| Formula | Space group | Theory | Imaginary part of the dielectric function at 633 nm |
|---|---|---|---|
| CaMgZr | P-62m | ML-r²SCAN | 19 |
| MgTaCoRu | F-43m | ML-r²SCAN | 22 |
| Y₃Pt₄Sn₄ intermetallic | Immm, No. 71 | ML-r²SCAN | 16 |
| Hf₃Ir₂Cu intermetallic | P4/mmm, No. 123 | ML-r²SCAN | 15 |
| Nb6Mo4P5Ir15 | I41/amd | ML-r²SCAN | 33 |
| Y₄Bi₃Cu₂ intermetallic | C2/m, No. 12 | ML-r²SCAN | 16 |
| Sc6ZnGa5 | Cmmm | ML-r²SCAN | 29 |
| Y₂Ni₄CuAs₃ (yttrium nickel copper arsenide) | P4̄m2, No. 115 | ML-r²SCAN | 14 |